Output of a DFT surrogate for known or invented materials.

Within ML-r²SCAN, a neutral oxygen vacancy defect in Ca₂BiGaO₆ [R3] is found to have a change in net magnetic moment per vacancy of 0.00 μB.